A machine-learned model estimated all of the following values to approximate the stated functional; they are not calculations or measurements. Some random noise has been added.

The ML-estimated r2SCAN number for the segregation energy (energy change on moving the dopant from inside the semiconductor to its most stable interface site) of substitutional Si on the Ge site at the interface that Ge(001) forms with La5Si3 (relaxed from COD 1531377) (remark: an idealized interface) is 0.23 eV.
The value we adopt for the ML-estimated r2SCAN dopant segregation energy (positive if the dopant prefers the semiconductor interior to every interface site) of an interstitial Co atom located at the Si(110)/BaGe6 boundary (remark: an idealized interface) is -1.15 eV.
ML-estimated r2SCAN | Sb at a site normally held by Si at the interface that Si(110) forms with Sc3RuC4 (relaxed from COD 4302610) (remark: an idealized interface) | dopant segregation energy (positive if the dopant prefers the semiconductor interior to every interface site) | about -1.0 eV
Next is an interface between Zr3Cu4Si2 and Si(110) containing Se on the Si sublattice (remark: an idealized interface), where ML-estimated r2SCAN puts the interface segregation energy (lowest-energy interface site minus semiconductor bulk site) at -2.69 eV.
For an interstitial W atom at the buried interface of Hf2Si (CuAl2 type)-covered Ge(001) (remark: an idealized interface), ML-estimated r2SCAN gives the dopant segregation energy (positive if the dopant prefers the semiconductor interior to every interface site) as about -3.55 eV.
With ML-estimated r2SCAN, the interfacial segregation energy for an interstitial Zn atom where MoSi2 meets Ge(111) (remark: an idealized interface) is -1.8 eV.
With the ML-estimated r2SCAN functional, the dopant segregation energy for an interstitial Nb atom at the plane of contact between CaGe and SiGe(001) (remark: an idealized interface) works out to -0.41 eV.
[ML-estimated r2SCAN] The interfacial segregation energy (energy at the preferred interface site, taking the semiconductor interior as zero) for W on Si(111) with the Pd_i defect at the interface (remark: an idealized interface) is -1.4 eV.
The short answer is that the ML-estimated r2SCAN segregation energy (final minus initial energy as the dopant leaves the semiconductor interior for the best interface site) for the Ti_i defect where Mo3Ga meets Si(001) (remark: an idealized interface) is -3.1 eV.
For a system consisting of the Na_i defect placed at the La-on-Si(111) interface (remark: an idealized interface), the ML-estimated r2SCAN dopant segregation energy (best interface site relative to the semiconductor interior, negative if the interface is preferred) is -0.3 eV.
The table lists the ML-estimated r2SCAN best-site segregation energy (interface minus semiconductor interior) for Be at a site normally held by Si at the interface of YAu on Si(110) (remark: an idealized interface) as -2.0 eV.
The segregation energy (energy change on moving the dopant from inside the semiconductor to its most stable interface site) for a substitutional S atom located at the SiGe(001)/Ga boundary (remark: an idealized interface), according to ML-estimated r2SCAN, is -2.0 eV.
